Values estimated by a neural network for real and hypothetical materials (not simulated directly).

crystal; functional; remark; Young's modulus of elasticity [GPa]
a-GaSiSe (atomic ratio Ga:Si:Se = 23:32:45); ML-r2SCAN+rVV10; a learned potential made the glass; 47.0
a-In–Zn–B–O (24 at.% In, 14.1 at.% Zn, 4.7 at.% B and 57.2 at.% O); ML-r2SCAN+rVV10; a learned potential made the glass; 99
amorphous Zr75Hf15Ge10 oxide; ML-r2SCAN+rVV10; a learned potential made the glass; 135
a-Zn–Si–In–O (21.2 at.% Zn, 13.7 at.% Si, 6.6 at.% In and 58.5 at.% O); ML-r2SCAN+rVV10; a learned potential made the glass; 86